Output of a DFT surrogate for materials that may not exist (not calculations):

With ML-r2SCAN, we obtain for Ca2Ir3AuAl4 (P-4m2) a ρλ product along the best axis of 14.0 ×10⁻¹⁶ Ω m².
Calculations on CuCo6Ge (P3) with ML-r2SCAN yield a ρλ product along the best axis of 9.8 ×10⁻¹⁶ Ω m².
With ML-r2SCAN, we obtain for Ca3Ti (P63/mmc) a ρλ product along the best axis of 31.9 ×10⁻¹⁶ Ω m².
Calculations on Rh2Al2Au (Immm) with ML-r2SCAN yield a ρλ product along the best axis of 10.2 ×10⁻¹⁶ Ω m².
With ML-r2SCAN, we obtain for Ni2IrSe4 (Imma) a ρλ product along the best axis of 19.5 ×10⁻¹⁶ Ω m².
With ML-r2SCAN, we obtain for La2Ir3AuSb4 (P-4m2) a ρλ product along the best axis of 15.4 ×10⁻¹⁶ Ω m².
Calculations on BaPt2Al5 (I4/mmm) with ML-r2SCAN yield a ρλ product along the best axis of 11.7 ×10⁻¹⁶ Ω m².
Calculations on Hf2FeAs2 (P6_3/mmc) with ML-r2SCAN+rVV10 yield a ρλ product along the best axis of 31.6 ×10⁻¹⁶ Ω m².
Calculations on LaInHfBi (Pmmm) with ML-r2SCAN+rVV10 yield a ρλ product along the best axis of 13.6 ×10⁻¹⁶ Ω m².
With ML-r2SCAN, we obtain for Ba2Sr3Ca5Ni4Pd6 (P3) a ρλ product along the best axis of 34.2 ×10⁻¹⁶ Ω m².
With ML-r2SCAN, we obtain for Y2ScRh3 (P4/mmm) a ρλ product along the best axis of 13.9 ×10⁻¹⁶ Ω m².
Calculations on CaU2AgSb5 (P4/mbm) with ML-r2SCAN+rVV10 yield a ρλ product along the best axis of 20.3 ×10⁻¹⁶ Ω m².
With ML-r2SCAN, we obtain for SrV2Zn9 (I4_1/amd) a ρλ product along the best axis of 28.8 ×10⁻¹⁶ Ω m².
With ML-r2SCAN, we obtain for Ba7ScZn4MoN3 (I4/mmm) a ρλ product along the best axis of 31.6 ×10⁻¹⁶ Ω m².
Calculations on Sc2MgCu2Pd2Al (R-3) with ML-r2SCAN yield a ρλ product along the best axis of 11.2 ×10⁻¹⁶ Ω m².
With ML-r2SCAN, we obtain for Ba2Au5Ga3 (R-3m) a ρλ product along the best axis of 18.2 ×10⁻¹⁶ Ω m².